# Surrogate-model predictions for real and hypothetical materials

Within ML-HSE06 + spin-orbit coupling, the CdZnO (12.5% Cd)–In0.125Al0.8125Ga0.0625N heterointerface (substrate: GaN(10−10)) (remark: this method failed a lab check) is found to have a conduction band offset (second layer relative to the first layer) of 1.1 eV.

the GeSn (3.125% Sn)–Ge heterointerface (substrate: Ge(110)) was studied in ML-HSE06 + spin-orbit coupling (remark: this method failed a lab check), where its conduction band offset (second layer relative to the first layer) equals 0.0 eV.

Within ML-HSE06 + spin-orbit coupling, the SiGe (15.625% Ge)–SiGe (68.75% Ge) heterointerface (substrate: Ge(110)) (remark: this method failed a lab check) is found to have a conduction band offset (second layer relative to the first layer) of 0.3 eV.

Within ML-HSE06 + spin-orbit coupling, the InGaAs (12.5% In)–SiSn (6.25% Sn) heterointerface (substrate: GaAs(001)) (remark: this method failed a lab check) is found to have a conduction band offset (second layer relative to the first layer) of -0.3 eV.